To the reader: each result here is what a machine-learned model estimates the named functional would give, not a calculation or measurement. Some random noise has been added.

Method: ML-DFT-HSE06; property: pair binding energy (energy released on pairing) for neutral pair from neutral constituents; structure: a defect pair of a niobium substitutional on hafnium and a lithium interstitial in HfO2 (Pca2_1); value: 0.9 eV.
ML-DFT-HSE06 | H replacing O complexed with Re replacing Si in zircon-type HfSiO4 | E_bind for neutral defects (positive if bound) | about 1.4 eV
If you need the work of adhesion (energy per area to part the interface into relaxed surfaces, leaving the impurity where the energy is lower) for the Sb(0001)/Si-terminated FeSi-structured CoSi(111) interface with 1.11 ML of S (remark: not checked against measurements), ML-DFT-r2SCAN gives 0.1 J/m2.
For the Mo(110)/TaN-terminated ε-Fe2N-structured Ta₂N(101̄1) interface after the addition of Si at a dose of 3.5e14 cm^-2 (remark: this method has passed no lab check, and failed one on pairs that react), we find the ML-r2SCAN+rVV10 relaxed work of separation to be 3.3 J/m2.
In the ML-r2SCAN+rVV10 description of the Ta(110)/rhombohedral trifluoride-structured AlF₃(112̄0) boundary decorated with a sheet density of 1.0e15 B atoms per cm² (remark: this method failed a lab check: a work of adhesion's change between two substrates), the relaxed interfacial work of separation is 0.6 J/m2.
With exchange and correlation described by ML-DFT-HSE06, the complex binding energy (neutral pair from neutral constituents, > 0 is attractive) for N on O's site next to interstitial Co in β-Ga2O3 (C2/m) is about 3.35 eV.
Q: What is the ML-DFT-r2SCAN bulk-to-interface transfer energy (dopant energy at the best interface site minus that in the semiconductor) for Ge occupying one Si site at the interface that Si(001) forms with SiO₂ (remark: an idealized interface; a learned potential made the glass)? A: about -0.1 eV.
Note that the ML-DFT-HSE06 binding energy (neutral defects, positive if bound) for the Li interstitial complexed with the Co interstitial in 3C-silicon carbide (F-43m) is 0.8 eV.
